Estimated by a model fitted to DFT

Q: What does ML-predicted HSE06 give for Cl on C's site next to P on C's site in diamond?
A: The Fermi-level-dependent binding energy at the conduction band's bottom is 3.8 eV.

Q: What does surrogate HSE06 give for Zr on the Hf sublattice and P at a site normally held by O on neighbouring sites in HfO2 (Pca21)?
A: The binding energy (positive if they attract) (Fermi level at the host's own trapped hole's level) is 0.1 eV.

Q: What does ML-HSE06 give for the nearest-neighbour pair of the B vacancy and one N atom in place of a host B atom in h-BN (P63/mmc)?
A: The reaction energy gain for N_B(0) + v_B(-3) → N_B–v_B(-3) is 0.94 eV.

Task: estimate the estimated HSE06 result for the Al_Ga-Se_N pair in wurtzite GaN (P63mc).
Answer: Fermi-level-dependent binding energy at the conduction band's bottom -0.09 eV

Q: What does ML-estimated HSE06 give for the Li_Ga-Sc_Ga complex in monoclinic Ga2O3?
A: The energy gain upon Li_Ga(-1) + Sc_Ga(0) → Li_Ga–Sc_Ga(-1) is 0.14 eV.

Task: estimate the estimated HSE06 result for Ga replacing a Si atom paired with a Cl atom at an interstitial site in silicon.
Answer: charge-conserving binding energy for Ga_Si(-1) + Cl_i(+1) → Ga_Si–Cl_i(0) 0.76 eV

Task: estimate the estimated HSE06 result for Mg substituting for Si with the Bi-on-Si substitution as its nearest neighbour in 4H-SiC.
Answer: binding energy, neutral complex from neutral partners 2.53 eV

Q: What does ML-estimated HSE06 give for Ge at a site normally held by Ga directly beside the Ba-on-Zn substitution in InGaZnO4 (P2/m) (an ordered alloy)?
A: The binding energy (positive if they attract) (Ba_Zn(0) + Ge_Ga(+1) → Ba_Zn–Ge_Ga(+1)) is 0.08 eV.